# Machine-learning estimates for known or invented materials

## MoZnRa2O6 (Fm-3m, cubic)
ML-DD-r²SCANH with spin-orbit coupling results
estimated electronic band gap: 4.08 eV

## HgAg4In4ZnS10 (C2221, orthorhombic)
ML-evGW0 results
estimated electronic band gap: 1.62 eV